# Approximate values from a learned model (not calculations)

Calculations on GaN(10-10) with a NbIr3 overlayer with ML-r²SCAN with HSE06 band edges (remark: this method failed a lab check) yield an n-type barrier height of 1.2 eV.
Calculations on β-Ga2O3(001) with a LaIr2 overlayer with ML-r²SCAN with HSE06 band edges (remark: this method failed a lab check) yield an n-type barrier height of 0.2 eV.
With ML-r²SCAN with HSE06 band edges, we obtain for Si(111) with a Ta3Sn overlayer (remark: this method failed a lab check) an n-type barrier height of 0.4 eV.
With ML-r²SCAN with HSE06 band edges, we obtain for Sn on GaN(000-1) (remark: this method failed a lab check) an n-type barrier height of 1.1 eV.
Calculations on InAlP2(001) with a Ni3Ge overlayer with ML-r²SCAN with HSE06 band edges (remark: this method failed a lab check) yield an n-type barrier height of 1.1 eV.
Calculations on ZnO(000-1) with a Sr5Si3 overlayer with ML-r²SCAN with HSE06 band edges (remark: this method failed a lab check) yield an n-type barrier height of 0.1 eV.
Calculations on α-Ga2O3(0001) with a MgGa2 overlayer with ML-r²SCAN with HSE06 band edges (remark: this method failed a lab check) yield an n-type barrier height of 0.1 eV.
With ML-r²SCAN with HSE06 band edges, we obtain for GaN(0001) with a TaC overlayer (remark: this method failed a lab check) an n-type barrier height of 1.1 eV.
With ML-r²SCAN with HSE06 band edges, we obtain for ZnO(0001) with a WSi2 overlayer (remark: this method failed a lab check) an n-type barrier height of -0.6 eV.
With ML-r²SCAN with HSE06 band edges, we obtain for InGaP2(001) with a VPt2 overlayer (remark: this method failed a lab check) an n-type barrier height of 0.8 eV.
Calculations on TiB on InAlAs2(001) with ML-r²SCAN with HSE06 band edges (remark: this method failed a lab check) yield an n-type barrier height of 0.5 eV.
Calculations on TiCu2Al on CdS(000-1) with ML-r²SCAN with HSE06 band edges (remark: this method failed a lab check) yield an n-type barrier height of 0.4 eV.
With ML-r²SCAN with HSE06 band edges, we obtain for Ir2Si on CdTe(001) (remark: this method failed a lab check) an n-type barrier height of 0.5 eV.
With ML-r²SCAN with HSE06 band edges, we obtain for c-BN(001) with a V3Pd overlayer (remark: this method failed a lab check) an n-type barrier height of 3.3 eV.
Calculations on c-BN(110) with an IrO2 overlayer with ML-r²SCAN with HSE06 band edges (remark: this method failed a lab check) yield an n-type barrier height of 4.6 eV.
With ML-r²SCAN with HSE06 band edges, we obtain for β-Ga2O3(010) with an YPt2 overlayer (remark: this method failed a lab check) an n-type barrier height of 0.4 eV.
Calculations on diamond(001) with a Hf5Ge3 overlayer with ML-r²SCAN with HSE06 band edges (remark: this method failed a lab check) yield an n-type barrier height of 4.0 eV.
Calculations on AlGaN2(10-10) with a TiC overlayer with ML-r²SCAN with HSE06 band edges (remark: this method failed a lab check) yield an n-type barrier height of 1.5 eV.
With ML-r²SCAN with HSE06 band edges, we obtain for AlGaN2(0001) with a VB2 overlayer (remark: this method failed a lab check) an n-type barrier height of 2.3 eV.
Calculations on Si(111) with a ScPt3 overlayer, with interfacial H with ML-r²SCAN with HSE06 band edges (remark: this method failed a lab check) yield an n-type barrier height of 0.6 eV.
With ML-r²SCAN with HSE06 band edges, we obtain for AlGaAs2(001) with a VSb2 overlayer (remark: this method failed a lab check) an n-type barrier height of 1.1 eV.
Calculations on NbRh3 on CdTe(110) with ML-r²SCAN with HSE06 band edges (remark: this method failed a lab check) yield an n-type barrier height of 0.1 eV.
With ML-r²SCAN with HSE06 band edges, we obtain for ZnTe(001) with a ZrB12 overlayer (remark: this method failed a lab check) an n-type barrier height of 1.0 eV.
With ML-r²SCAN with HSE06 band edges, we obtain for GaAs(001) with a HfZn2 overlayer (remark: this method failed a lab check) an n-type barrier height of 0.5 eV.
With ML-r²SCAN with HSE06 band edges, we obtain for Yb3Ge5 on GaN(10-10) (remark: this method failed a lab check) an n-type barrier height of 1.0 eV.
Calculations on Ge(111) with a MoSi2 overlayer with ML-r²SCAN with HSE06 band edges (remark: this method failed a lab check) yield an n-type barrier height of 0.7 eV.
With ML-r²SCAN with HSE06 band edges, we obtain for Si(110) with a Mo3P overlayer (remark: this method failed a lab check) an n-type barrier height of 0.5 eV.
With ML-r²SCAN with HSE06 band edges, we obtain for InP(001) with a RhTe overlayer (remark: this method failed a lab check) an n-type barrier height of 0.4 eV.
With ML-r²SCAN with HSE06 band edges, we obtain for Si(001) with a ScNi2 overlayer, with interfacial In (remark: this method failed a lab check) an n-type barrier height of 0.4 eV.
With ML-r²SCAN with HSE06 band edges, we obtain for c-BN(110) with a CaAu5 overlayer (remark: this method failed a lab check) an n-type barrier height of 2.1 eV.
With ML-r²SCAN with HSE06 band edges, we obtain for Si(001) with a RhPb2 overlayer (remark: this method failed a lab check) an n-type barrier height of 0.6 eV.
Calculations on WRh3 on Ge(001) with ML-r²SCAN with HSE06 band edges (remark: this method failed a lab check) yield an n-type barrier height of 0.6 eV.